crystal  symmetry  functional  result
SbP3Se6  No. 2  ML-HSE06  predicted band gap with spin-orbit coupling 2.05 eV
VZn2Y3  No. 123  ML-r²SCAN+rVV10  magnetisation 0.014 T